the magnesium chromium titanium oxide MgCrTiO6 (P4_2nm) was studied in ML-DFT-r2SCAN, where its energy change from FM to the most stable non-FM ordering equals 1 meV per magnetic atom.